Surrogate-model predictions for possibly hypothetical materials (not calculations)

ML-r2SCAN+rVV10 run on Zr₂Ni (101) [I4/mcm] on top of Sb₂Te₂Se (0001) [R3̄m] (remark: this method failed a lab check) finished: interface separation energy = 2.24 J/m2